Rough figures, taken from calculations and perturbed at random

- GaN in P63mc, As migration by the interstitial mechanism, wurtzite, charge +3: approximate r2SCAN 2D migration barrier in the (0 0 1) plane 0.95 eV
- bulk 2H-WSe2 in P6_3/mmc, migration of the manganese interstitial, +2 charge state, unpaired electrons: 5: approximate r2SCAN 2D migration barrier in the (0 0 1) plane 0.82 eV
- NiSi2 in Fm-3m, Zn migration by the vacancy mechanism, fluorite-type, on Ni's site, paired with a vacancy of Ni: approximate r2SCAN (remark: In r2SCAN the search met a form with two or more host atoms on other elements' sites, 3.2 eV under the path's top) 3D migration barrier 3.71 eV
- tetragonal SnO in P4/nmm, migration of the tungsten interstitial, +2 charge state, unpaired electrons: 2: approximate HSE06 (remark: The search reached its limit of time before it had tried every likely hop, so a lower path is likelier than usual; r2SCAN's barrier changed by +0.36 eV from the smaller supercell to the larger, so it may not be converged in the cell's size; If the spin changes on the way, to 0 unpaired electrons, the barrier in r2SCAN could be as low as 2.15 eV; If the spin changes on the way, to 0 unpaired electrons, the barrier in HSE06 could be as low as 2.08 eV) 2D migration barrier in the (0 0 1) plane 2.69 eV
- C54 TiSi2 in Fddd, platinum–vacancy pair moving on the titanium sublattice: approximate r2SCAN energy barrier for migration along [0 1 1] 4.41 eV
- zinc-blende GaAs in F-43m, migration of the carbon interstitial, neutral, unpaired electrons: 2: approximate HSE06 (remark: The search reached its limit of time before it had tried every likely hop, so a lower path is likelier than usual; If the spin changes on the way, to 0 unpaired electrons, the barrier in r2SCAN could be as low as 0.86 eV; If the spin changes on the way, to 0 unpaired electrons, the barrier in HSE06 could be as low as 0.87 eV) 3D migration barrier 1.21 eV
- AlAs in F-43m, K migration by the interstitial mechanism, zinc-blende, charge +1: approximate r2SCAN 3D migration barrier 1.25 eV
- zinc-blende InP in F-43m, migration of the sodium interstitial, +1 charge state: approximate r2SCAN 3D migration barrier 1.03 eV
- zinc-blende BAs in F-43m, aluminum–vacancy pair moving on the boron sublattice, -3 charge state: approximate r2SCAN (remark: The r2SCAN search in 216 sites also met a path whose top is at only about 3.4 eV) 3D migration barrier 3.44 eV
- 3C-SiC in F-43m, nitrogen–vacancy pair moving on the silicon sublattice, +1 charge state, unpaired electrons: 2: approximate HSE06 (remark: In r2SCAN a form with the empty site further from the guest, or the host further rearranged, lies up to 0.4 eV below the lowest compact form; In r2SCAN the search met a form with two or more host atoms on other elements' sites, 6.0 eV under the path's top; The r2SCAN search in 128 sites also met a path whose top is at only about 4.5 eV) 3D migration barrier 5.51 eV
- zinc-blende CdTe in F-43m, migration of the phosphorus interstitial, -1 charge state: approximate HSE06 (remark: In r2SCAN, at the highest saddle, a mostly filled level lies 0.28 eV above the host's conduction edge, so with that method's gap the defect may not hold this charge there) 3D migration barrier 0.15 eV
- rutile SnO2 in P4_2/mnm, migration of the antimony interstitial, +5 charge state: approximate r2SCAN (remark: In r2SCAN a form with the displaced host atom further from the guest, or the host further rearranged, lies up to 0.4 eV below the lowest compact form) energy barrier for migration along [0 0 1] 1.85 eV